None of the values below was calculated or measured; each is a machine-learned estimate of what the named method would yield. Some random noise has been added.

We report the surrogate r2SCAN relaxed adhesion energy (work per area to split the interface, minimized over which surface keeps the impurity) for the Rh(001)/CaTiO3(100) interface with 12.3 atoms/nm² of N (remark: not checked against measurements) as about 0.0 J/m².
For a system consisting of the defect in germanium made by adding interstitial Pd to the vacancy-dopant cluster Se3V (remark: all defects neutral), the surrogate HSE06 stepwise interstitial binding energy is 1.48 eV.
According to surrogate r²SCAN+rVV10, the relaxed film-substrate work of separation for an interface holding 1.2e15 B atoms per square centimetre between Rh(111) and α-cristobalite-structured SiO2(111) (remark: this method failed a lab check: a work of adhesion's change between two substrates) equals 1.58 J/m².
The surrogate r2SCAN relaxed work of adhesion for the Al(111)/TaB(101) junction incorporating O at 0.82 monolayer coverage (remark: not checked against measurements) is 0.5 J/m².
Checked the surrogate HSE06 binding energy (neutral defects, positive means attraction) for the ruthenium-aluminum pair (Ru_i–Al_Ge) in α-germanium and got about 1.4 eV.
Checked the surrogate HSE06 incremental interstitial binding energy for a vacant site bordered by four B in substitutional positions in Ge with the Mn interstitial attached (remark: all defects neutral) and got 3.16 eV.
For As on Ga's site next to As on Sb's site in zinc-blende GaSb (F-43m), surrogate HSE06 gives the association energy for neutral pair from neutral constituents (positive means attraction) as about 0.17 eV.
This section concerns an interface between YC2 and Si(110) containing an interstitial Pt atom (remark: an idealized interface), whose dopant segregation energy in surrogate r2SCAN is -2.7 eV.
For Ru_{i}-Hf_{i} in zinc-blende cadmium telluride, the binding energy Eb for neutral defects (energy cost of separating the pair) at the surrogate HSE06 level of theory is about 2.8 eV.
